Machine-learning estimates, not calculations

When the P$_{\mathrm{Si}}$–Pd$_{\mathrm{Si}}$ pair in c-silicon is calculated with ML-DFT-HSE06, the binding energy E$_{b}$ for P$_{\mathrm{Si}}^{1+}$ + Pd$_{\mathrm{Si}}^{1-}$ + e⁻ -> (P$_{\mathrm{Si}}$-Pd$_{\mathrm{Si}}$)$^{1-}$ (positive if bound) is 0.98 eV.

We ran ML-predicted DFT-HSE06 on the Hf$_{\mathrm{Ga}}$–Li$_{\mathrm{Ga}}$ pair in wurtzite gallium nitride (P6$_{3}$mc, no. 186) and found that its binding energy E$_{b}$ for E$_{F}$ = E$_{v}$ + E$_{g}$/2 (positive if bound) is 1.19 eV.

We ran ML-predicted DFT-HSE06 on Cl on O's site next to Mg on Zn's site in wurtzite ZnO (P63mc) and found that its binding energy E$_{b}$ for n-type limit, E$_{F}$ = E$_{c}$ (positive if bound) is -0.11 eV.

When Au on C's site next to Cl on C's site in 3C-SiC (F-43m) is calculated with surrogate DFT-HSE06, the binding energy E$_{b}$ for neutral defects (positive if bound) is 3.6 eV.

When the Na$_{\mathrm{Hf}}$–V$_{\mathrm{O}}$ pair in monoclinic hafnium oxide is calculated with estimated DFT-HSE06, the binding energy E$_{b}$ for Na$_{\mathrm{Hf}}^{3-}$ + V$_{\mathrm{O}}^{0}$ -> (Na$_{\mathrm{Hf}}$-V$_{\mathrm{O}}$)$^{3-}$ (positive if bound) is 0.26 eV.

We ran ML-DFT-HSE06 on Be on Ge's site next to Sr on Ge's site in diamond-cubic Ge (Fd-3m) and found that its binding energy E$_{b}$ for neutral defects (positive if bound) is 1.52 eV.

When fluorine replacing oxygen paired with rhenium replacing tin in α-SnO is calculated with estimated DFT-HSE06, the binding energy E$_{b}$ for p-type limit, E$_{F}$ = E$_{v}$ (positive if bound) is -0.75 eV.

When the I$_{\mathrm{O}}$–Ti$_{\mathrm{Zr}}$ pair in ordered Hf$_{0.5}$Zr$_{0.5}$O$_{2}$ (Pc, no. 7) (ordered alloy phase) is calculated with surrogate DFT-HSE06, the binding energy E$_{b}$ for E$_{F}$ = E$_{v}$ + E$_{g}$/2 (positive if bound) is 0.83 eV.

We ran surrogate DFT-HSE06 on the C$_{\mathrm{O}}$–Cr$_{\mathrm{i}}$ pair in alpha-quartz silica (P3$_{2}$21, no. 154) and found that its binding energy E$_{b}$ for C$_{\mathrm{O}}^{0}$ + Cr$_{\mathrm{i}}^{0}$ -> (C$_{\mathrm{O}}$-Cr$_{\mathrm{i}}$)$^{0}$ (positive if bound) is 3.69 eV.

When the As$_{\mathrm{N}}$–Be$_{\mathrm{Al}}$ pair in wurtzite aluminum nitride is calculated with surrogate DFT-HSE06, the binding energy E$_{b}$ for As$_{\mathrm{N}}^{0}$ + Be$_{\mathrm{Al}}^{1-}$ -> (As$_{\mathrm{N}}$-Be$_{\mathrm{Al}}$)$^{1-}$ (positive if bound) is 0.61 eV.

When the Sr$_{\mathrm{In}}$–N$_{\mathrm{i}}$ pair in cubic indium oxide is calculated with estimated DFT-HSE06, the binding energy E$_{b}$ for neutral defects (positive if bound) is 2.19 eV.

When P on S's site next to Sc on Mo's site in 2H-MoS2 (P63/mmc) is calculated with ML-estimated DFT-HSE06, the binding energy E$_{b}$ for P$_{\mathrm{S}}^{1-}$ + Sc$_{\mathrm{Mo}}^{2-}$ -> (P$_{\mathrm{S}}$-Sc$_{\mathrm{Mo}}$)$^{3-}$ (positive if bound) is -0.98 eV.

We ran ML-estimated DFT-HSE06 on Mg on C's site next to Zn on C's site in C (Fd-3m) and found that its binding energy E$_{b}$ for Mg$_{\mathrm{C}}^{1-}$ + Zn$_{\mathrm{C}}^{1-}$ -> (Mg$_{\mathrm{C}}$-Zn$_{\mathrm{C}}$)$^{2-}$ (positive if bound) is 3.7 eV.

We ran ML-predicted DFT-HSE06 on S on O's site next to Sc on Sn's site in rutile SnO2 (P42/mnm) and found that its binding energy E$_{b}$ for S$_{\mathrm{O}}^{6+}$ + Sc$_{\mathrm{Sn}}^{1-}$ -> (S$_{\mathrm{O}}$-Sc$_{\mathrm{Sn}}$)$^{5+}$ (positive if bound) is 3.38 eV.

We ran estimated DFT-HSE06 on the Ni$_{\mathrm{La}}$–Na$_{\mathrm{i}}$ pair in rhombohedral perovskite lanthanum aluminate and found that its binding energy E$_{b}$ for E$_{F}$ = E$_{v}$ + E$_{g}$/2 (positive if bound) is 0.68 eV.

We ran estimated DFT-HSE06 on the Si$_{\mathrm{Cd}}$–Zn$_{\mathrm{Cd}}$ pair in zinc blende cadmium telluride (F$\bar{4}$3m, no. 216) and found that its binding energy E$_{b}$ for n-type limit, E$_{F}$ = E$_{c}$ (positive if bound) is 0.12 eV.

We ran surrogate DFT-HSE06 on the Y$_{\mathrm{Ga}}$–Zn$_{\mathrm{Ga}}$ pair in ZB gallium arsenide and found that its binding energy E$_{b}$ for neutral defects (positive if bound) is 0.03 eV.

We ran surrogate DFT-HSE06 on the K$_{\mathrm{Al}}$–Cr$_{\mathrm{i}}$ pair in theta-alumina and found that its binding energy E$_{b}$ for K$_{\mathrm{Al}}^{1-}$ + Cr$_{\mathrm{i}}^{2+}$ -> (K$_{\mathrm{Al}}$-Cr$_{\mathrm{i}}$)$^{1+}$ (positive if bound) is 2.75 eV.

When Na on In's site next to interstitial vanadium (V, which isn't a vacancy) in CuAu-I ordered InGaAs2 (P-4m2) (an ordered alloy) is calculated with ML-DFT-HSE06, the binding energy E$_{b}$ for p-type limit, E$_{F}$ = E$_{v}$ (positive if bound) is 1.9 eV.

When the B$_{\mathrm{Ga}}$–W$_{\mathrm{Ga}}$ pair in zinc blende gallium phosphide is calculated with ML-estimated DFT-HSE06, the binding energy E$_{b}$ for B$_{\mathrm{Ga}}^{0}$ + W$_{\mathrm{Ga}}^{1-}$ -> (B$_{\mathrm{Ga}}$-W$_{\mathrm{Ga}}$)$^{1-}$ (positive if bound) is 0.07 eV.

We ran surrogate DFT-HSE06 on the Sb$_{\mathrm{Si}}$–Se$_{\mathrm{N}}$ pair in sinoite (disilicon dinitride oxide) and found that its binding energy E$_{b}$ for neutral defects (positive if bound) is 3.44 eV.

We ran estimated DFT-HSE06 on the Co$_{\mathrm{i}}$–Li$_{\mathrm{i}}$ pair in h-boron nitride (P6$_{3}$/mmc, no. 194) and found that its binding energy E$_{b}$ for n-type limit, E$_{F}$ = E$_{c}$ (positive if bound) is 1.11 eV.

When F on O's site next to Nb on Ce's site in ceria (CeO2) (Fm-3m) is calculated with ML-predicted DFT-HSE06, the binding energy E$_{b}$ for neutral defects (positive if bound) is 0.51 eV.

When the Ga$_{\mathrm{Ca}}$–S$_{\mathrm{F}}$ pair in fluorite calcium fluoride is calculated with ML-estimated DFT-HSE06, the binding energy E$_{b}$ for Ga$_{\mathrm{Ca}}^{1-}$ + S$_{\mathrm{F}}^{1-}$ -> (Ga$_{\mathrm{Ca}}$-S$_{\mathrm{F}}$)$^{2-}$ (positive if bound) is 0.71 eV.

We ran ML-estimated DFT-HSE06 on the Hf$_{\mathrm{Ge}}$–Lu$_{\mathrm{Ge}}$ pair in hexagonal germanium dioxide and found that its binding energy E$_{b}$ for Hf$_{\mathrm{Ge}}^{0}$ + Lu$_{\mathrm{Ge}}^{1+}$ -> (Hf$_{\mathrm{Ge}}$-Lu$_{\mathrm{Ge}}$)$^{1+}$ (positive if bound) is 0.68 eV.

When the Na$_{\mathrm{Zr}}$–N$_{\mathrm{i}}$ pair in monoclinic zirconia (P2$_{1}$/c, no. 14) is calculated with ML-DFT-HSE06, the binding energy E$_{b}$ for Fermi level at the host's own trapped hole's level (positive if bound) is 1.07 eV.

We ran ML-DFT-HSE06 on the B$_{\mathrm{Si}}$–V$_{\mathrm{Si}}$ pair in β-silicon nitride and found that its binding energy E$_{b}$ for neutral defects (positive if bound) is 1.29 eV.

When the Lu$_{\mathrm{B}}$–B$_{\mathrm{i}}$ pair in cubic boron arsenide is calculated with ML-predicted DFT-HSE06, the binding energy E$_{b}$ for Lu$_{\mathrm{B}}^{0}$ + B$_{\mathrm{i}}^{0}$ -> (Lu$_{\mathrm{B}}$-B$_{\mathrm{i}}$)$^{0}$ (positive if bound) is 0.53 eV.

We ran ML-predicted DFT-HSE06 on the As$_{\mathrm{O}}$–Y$_{\mathrm{Ga}}$ pair in β-gallium oxide (C2/m, no. 12) and found that its binding energy E$_{b}$ for As$_{\mathrm{O}}^{1+}$ + Y$_{\mathrm{Ga}}^{0}$ -> (As$_{\mathrm{O}}$-Y$_{\mathrm{Ga}}$)$^{1+}$ (positive if bound) is -0.05 eV.

We ran surrogate DFT-HSE06 on the Zn$_{\mathrm{Ga}}$–Zr$_{\mathrm{Ga}}$ pair in IGZO (InGaZnO$_{4}$) (P2/m, no. 10) (ordered alloy phase) and found that its binding energy E$_{b}$ for Zn$_{\mathrm{Ga}}^{1-}$ + Zr$_{\mathrm{Ga}}^{1+}$ -> (Zn$_{\mathrm{Ga}}$-Zr$_{\mathrm{Ga}}$)$^{0}$ (positive if bound) is 0.51 eV.

We ran surrogate DFT-HSE06 on Be on Cu's site next to interstitial O in Cu2O (Pn-3m) and found that its binding energy E$_{b}$ for Be$_{\mathrm{Cu}}^{1+}$ + O$_{\mathrm{i}}^{0}$ -> (Be$_{\mathrm{Cu}}$-O$_{\mathrm{i}}$)$^{1+}$ (positive if bound) is 0.9 eV.

We ran estimated DFT-HSE06 on the Ag$_{\mathrm{La}}$–Mg$_{\mathrm{La}}$ pair in A-type lanthanum oxide and found that its binding energy E$_{b}$ for neutral defects (positive if bound) is 0.75 eV.